These notes report only estimates from a machine-learned model of what the named methods would give, not calculations or measurements. Some random noise has been added.

This section concerns a complex of an extra O atom between lattice sites and the Sb_Si substitutional defect at nearest-neighbour separation in SiGe, ordered as zinc blende (the real alloy is random), whose neutral complex binding energy in surrogate HSE06 is 0.24 eV.
Checked the surrogate r2SCAN+rVV10 interfacial work of separation (both surfaces relaxed, impurity retained by the one that binds it more strongly) for the Sn(100)/Ti-ended Ti5Si3(0001) (Mn5Si3 structure) junction incorporating 3.5e14 F atoms per square centimetre (remark: this method has passed no lab check, and failed one on pairs that react) and got 1.4 J/m2.
The value we adopt for the surrogate r2SCAN+rVV10 film-substrate work of separation (including relaxation, with the impurity remaining on the surface where it is more stable) of Pd(001)/rhombohedral oxyfluoride-type YOF(0001) with an amount of B equivalent to 0.33 ML between film and substrate (remark: this method failed a lab check: a work of adhesion's change between two substrates) is 0.7 J/m².
Within surrogate r2SCAN, the relaxed work of separation (cost per unit area of detaching the film, with the impurity on the more favourable face) for the Tl(0001)/PtCoO2(11-20) (delafossite structure) junction incorporating an amount of N equivalent to 0.88 ML (remark: not checked against measurements) comes to 0.03 J/m2.
